Cd1 Li6 O4 (P42/nmc) | ML-HSE | predicted electronic band gap: 4.36 eV
ThMnSbN (P4/nmm) | ML-r²SCAN | CBM effective mass: 1.21 m_0
amorphous Al52Ga42Dy6 oxynitride with 33% N | ML-r²SCAN (remark: a learned potential made the glass) | predicted band gap including tail states: 2.74 eV
As4 Fe1 Si4 (P1), Ge at the As position | ML-HSE (remark: further charges may be stable) | ε(0/+1) − Ev: 0.20 eV
Ag2MgSiTe4 (I-42m), In on Si's site | an ML model of the study of a defect (r2SCAN+rVV10, against HSE06's band edges) (remark: further charges may be stable) | formation energy of the defect with the Fermi level at mid-gap, under growth conditions that favour it: 0.16 eV
Ca1 Ni9 O10 (P-1) | ML-r2SCAN+U | effective mass (holes): 2.59 m_0
Lu2Sn2O7 (Fd-3m), Na on Sn's site, in the growth that favours it most | ML-r2SCAN with HSE06 band edges (remark: further charges may be stable) | formation energy with the Fermi level at midgap: 2.87 eV
P4/nmm WO3(001) on P-3m1 SrMg2Bi2(0001) | ML-r2SCAN+rVV10 with HSE06 band edges | valence band offset ΔEv (positive if lower in the substrate): -2.87 eV
98.5SiO2–1.5Ta2O5 glass (mol%) | ML-r²SCAN (remark: a learned potential made the glass) | predicted band gap including tail states: 5.06 eV
cubic YB12(111)/cubic PbTe(111) | ML-r2SCAN+rVV10 with HSE06 band edges (remark: this method failed a lab check) | Schottky barrier Φn: 0.17 eV
Cu1 Sr1(0001) (P63/mmc) | ML-RPBE | DFT-RPBE adsorption energy E_ads of N: 0.01 eV
Be2TeSe (I-42d), N on Te's site | ML-HSE (remark: further charges may be stable) | ε(-1/0) − Ev: 0.09 eV